Machine-learning estimates for real and hypothetical materials (not first-principles results).

According to ML-r2SCAN shifted to the HSE06 gap with spin–orbit coupling, UTlO3Br (P21/m) has a long-wavelength birefringence of 0.118.
At the ML-r2SCAN+rVV10 shifted to the HSE06 gap level, Cs2Sr3Cl8 (C2/m) shows a long-wavelength birefringence of 0.0052.